Machine-learning estimates, not calculations

According to estimated HSE06, As substituting for Si next to S in place of one C atom in 4H-SiC has a complex binding energy for total charge +3 of -1.49 eV.